Predictions of a model fitted to DFT for real and hypothetical materials (not simulated directly)

Formula & Symmetry & Theory & Shear modulus [GPa] \\
\hline
La2NiRh3Si4 & P-4m2 & ML-r2SCAN & 51 \\
monoclinic Rb$_{9}$Co$_{7}$O$_{16}$ & No. 5 & ML-r2SCAN+U & 17 \\
tetragonal Sn$_{3}$Gd$_{2}$O$_{7}$ & No. 139 & ML-r2SCAN & 43 \\
ClTiPt4Ga2 & P-6m2 & ML-r2SCAN & 34 \\